Estimates for ideal, clean interfaces

| Compound | Theory | Remark | Result |
|---|---|---|---|
| film of tetragonal Ta5Ge3 (101) on tetragonal Pd4Se (100) | surrogate r2SCAN+rVV10 | - | interface separation energy 4.25 J m⁻² |
| film of hexagonal Pm (0001) on tetragonal InGaSb2 (112) [zincblende (110)] | surrogate r2SCAN+rVV10 | this method failed a lab check: work of separation | interface separation energy 2.01 J m⁻² |
| film of tetragonal V3B2 (100) on cubic SiGe (110) | surrogate r2SCAN+rVV10 | this method failed a lab check: work of separation | interface separation energy 3.85 J m⁻² |
| film of η′-Cu6Sn5 (001) on tetragonal CaHCl (001) | surrogate r2SCAN+rVV10 | this method failed a lab check: work of separation | interface separation energy 0.27 J m⁻² |
| film of cubic LiCl (100) on rhombohedral NdAlO3 (10-14) | surrogate r2SCAN+rVV10 | - | interface separation energy 0.69 J m⁻² |
| film of pyrochlore Ca2Ta2O7 (100) on cubic MgTe2 (100) | surrogate r2SCAN+rVV10 | - | interface separation energy 1.05 J m⁻² |
| film of rock-salt NdTe (100) on hexagonal Ti (10-10) | surrogate r2SCAN+rVV10 | - | interface separation energy 2.23 J m⁻² |
| Co (0001)/LiYF4 (112) | surrogate r2SCAN+rVV10 | this method failed a lab check: a work of adhesion's change between two substrates | work of interfacial separation per unit area 0.57 J m⁻² |
| film of cubic CoSi (100) on cubic LaPt2 (100) | surrogate r2SCAN+rVV10 | - | interface separation energy 2.81 J m⁻² |
| film of trigonal Ti2O (0001) on hexagonal Li3P (10-10) | surrogate r2SCAN+rVV10 | this method failed a lab check: work of separation | interface separation energy 1.71 J m⁻² |
| Pm-3m TiRe(100) on Cmcm NbB(001) | surrogate r2SCAN+rVV10 | - | interface separation energy 6.08 J m⁻² |
| Sc (0001)/Y-terminated YB2 (11−21) | surrogate r2SCAN+rVV10 | this method has passed no lab check, and failed one on pairs that react | work of interfacial separation per unit area 2.07 J m⁻² |
| film of cubic YSb (100) on rhombohedral Ca2Pt3O8 (0001) | surrogate r2SCAN+rVV10 | this method failed a lab check: work of separation | interface separation energy 1.3 J m⁻² |
| film of orthorhombic PtGe (011) on trigonal Zr5Te6 (10-10) | surrogate r2SCAN+rVV10 | - | interface separation energy 1.15 J m⁻² |
| film of orthorhombic Sr2In2O5 (100) on cubic ZnGa2O4 (100) | surrogate r2SCAN+rVV10 | - | interface separation energy 3.17 J m⁻² |
| film of cubic CoAl (100) on hexagonal Hf (10-11) | surrogate r2SCAN+rVV10 | - | interface separation energy 5.93 J m⁻² |